ML-r2SCAN+U gives trigonal barium strontium protactinium oxide (Ba₃SrPa₂O₉) [P3̄m1] a shear modulus of 46.8 GPa.
an ML model of the study of adsorption in HSE06+D4 (starting from r2SCAN's structures) gives a tetragonal Ti-Pt-Al compound Ti₂Pt₉Al(102) slab [P4/mmm] an adsorption energy of H by HSE06+D4 of -0.93 eV.
ML-HSE06 with spin–orbit coupling gives GaAs/ZnSe0.75Te0.25 on GaAs(001) (remark: this method failed a lab check) an electron barrier from the first layer into the second of 0.18 eV.
ML-r2SCAN+rVV10 gives amorphous 26.7La₂O₃-36BaO-30.7HfO₂-6.7Al₂O₃ (mol%) (remark: a learned potential made the glass) a density of 6.31 g/cm³.
ML-r2SCAN+rVV10 predicts that Fm-3m Ag(100) on P4/nmm PbClF(001) (remark: this method failed a lab check) has a work of separation of 0.48 J/m².
ML-r2SCAN+rVV10 predicts that the (001) surface of SrGa2As2 [I4/mmm] has a work function of 2.22 eV.
ML-r2SCAN+rVV10 with HSE06 band edges predicts that Te on Hg's site in Mg3HgTe4 [P-43m] (remark: further charges may be stable) has a transition level above valence band (+1/0) of 0.66 eV.
an ML model of a learned potential gives amorphous La52Si44Al4 oxynitride with 8% N a density of 4.77 g/cm³.